ML estimates for real and hypothetical materials.

ML-DFT-r2SCAN run on KVO2(IO3)2·H2O (P212121) finished: ionic dielectric constant = 6.6